Surrogate-model predictions

At the ML-predicted r2SCAN+rVV10 level, the Zr(10$\bar{1}$1)/HfB$_2$(0001) interface shows a work of separation of 6.6 J/m².

At the ML-predicted r2SCAN+rVV10 level, Pb(001) on Sr-ended SrHfO3(101) (orthorhombic perovskite structure) (remark: this method failed a lab check: a work of adhesion's change between two substrates) shows a work of separation of 0.7 J/m².

At the ML-predicted r2SCAN+rVV10 level, the CdF$_2$(111)/CsH(100) interface shows a work of separation of 0.5 J/m².

According to ML-predicted r2SCAN+rVV10, the CdCl$_2$(0001)/Y$_2$Si$_2$O$_7$(110) interface has a work of separation of 0.5 J/m².

According to ML-predicted r2SCAN+rVV10, the CsAgO(110)/Zr$_3$GeO$_8$(101) interface has a work of separation of 1.3 J/m².

At the ML-predicted r2SCAN+rVV10 level, Imm2 Cu2SnTe3(010) on P-3m1 AgScSe2(10-10) (remark: this method failed a lab check: work of separation) shows a work of separation of 0.3 J/m².

At the ML-predicted r2SCAN+rVV10 level, the CrSi$_2$(10$\bar{1}$0)/BP(110) interface shows a work of separation of 2.9 J/m².

According to ML-predicted r2SCAN+rVV10, P21/m PbTi3O7(001) on P63/mmc Li3P(0001) has a work of separation of 1.1 J/m².

According to ML-predicted r2SCAN+rVV10, Sr(001) on NaF(001) (rock salt structure) (remark: this method failed a lab check: a work of adhesion's change between two substrates) has a work of separation of 0.3 J/m².

At the ML-predicted r2SCAN+rVV10 level, the SrS$_2$(112)/BaZnF$_4$(010) interface shows a work of separation of 0.9 J/m².

According to ML-predicted r2SCAN+rVV10, the rhombohedral LaAlO$_3$(11$\bar{2}$0)/NdRhO$_3$(100) interface has a work of separation of 3.5 J/m².

According to ML-predicted r2SCAN+rVV10, the GaSb(110)/InOF(101) interface has a work of separation of 0.7 J/m².

According to ML-predicted r2SCAN+rVV10, the Rh(110)/BaS(100) interface (remark: this method failed a lab check: work of separation) has a work of separation of 1.5 J/m².

At the ML-predicted r2SCAN+rVV10 level, the Nb$_3$S$_4$(10$\bar{1}$0)/rhombohedral BaTiO$_3$(11$\bar{2}$0) interface (remark: this method failed a lab check: work of separation) shows a work of separation of 1.4 J/m².

According to ML-predicted r2SCAN+rVV10, P-3m1 MgBr2(0001) on R-3c Al6Ge5(11-20) has a work of separation of 0.2 J/m².

At the ML-predicted r2SCAN+rVV10 level, the Co$_2$MnGe(111)/Rh(100) interface shows a work of separation of 5 J/m².